These calculated values have been blurred a little, so none is exact

Compound; System; Theory; Remark; Eb (Zn_Sn²⁻ + Zn_Sn²⁻ -> (Zn_Sn-Zn_Sn)⁴⁻, positive means attraction) [eV]
tetragonal rutile tin dioxide; Zn_Sn-Zn_Sn; approximate HSE06; Zn_Sn–Zn_Sn(-4) may not be converged; -1.33